# Approximate values from a learned model for real and hypothetical materials (not calculations)

Pt5CuPu6 intermetallic (I4/mmm, No. 139) by ML-r2SCAN meta-GGA -> Fermi-level DOS including spin-orbit effects 1.4 per eV per atom
Mg2VW intermetallic (Fm-3m, No. 225) by ML-r2SCAN meta-GGA -> Fermi-level DOS including spin-orbit effects 0.55 per eV per atom